Estimates, from a fitted model

ML-estimated fundamental band gap [eV]:
Li2Ga2Sb2S3Cl8 | 3.08
Ba3Ho2(PSe4)4 | 2.17
Gd3W(BrO2)3 | 3.40
BaScAgS3 | 2.24
Cr2K2LaO7 | 1.23
Li2In2B2TeO10 | 3.90
Y12Cl2O17 | 5.75
CdB2Se4 | 2.86
BeHg3Te4 | 0.53
LiGd3O4F2 | 6.27
SrGa1.99Al0.01Se4 | 2.92
CaZnSeO | 3.46
Eu2MnTe6Ge2O | 0.96
Ba3LaSbS6 | 2.44
SbTe0.97Se0.03I | 1.25
Li2Zr3OF12 | 7.83